Surrogate-model predictions

- Si, complex formed by the vanadium interstitial and the C interstitial: ML-estimated HSE binding energy (positive if they attract) (between neutral defects) 2.29 eV
- wurtzite AlN, substitutional Te on the N sublattice next to an extra, interstitial Na atom: ML-estimated HSE06 binding energy of the +3 complex -0.67 eV
- corundum (Al2O3), complex of a carbon atom occupying an oxygen site and phosphorus at an aluminum site: surrogate HSE06 binding energy for all-neutral constituents 5.16 eV
- monoclinic HfO₂ [P2₁/c], interstitial vanadium adjacent to a substitutional silicon impurity at the hafnium site: ML-HSE06 binding energy of the complex for Si_{Hf}× + vanadiumᵢ• ⇌ (Si_{Hf}–vanadiumᵢ)• (positive means attraction) 1.36 eV
- bixbyite Y2O3, Cu at a site normally held by Y immediately neighbouring one Mg atom in place of a host Y atom: ML-estimated HSE06 binding energy (positive if they attract) (Fermi level at the conduction band's bottom) -0.22 eV
- bixbyite In2O3, Ba on In's site next to interstitial Cu: ML-predicted HSE06 binding energy (positive if they attract) (between neutral defects) 2.49 eV
- zinc-blende GaAs, interstitial H next to interstitial H: ML-predicted HSE06 binding energy (positive if they attract) (H_i(-1) + H_i(+1) → H_i–H_i(0)) 1.89 eV
- 4H-SiC, nearest-neighbour pair of the Cr_i defect and Al at a site normally held by Si: ML-estimated HSE06 binding energy for E_F pinned at the valence band's top 1.26 eV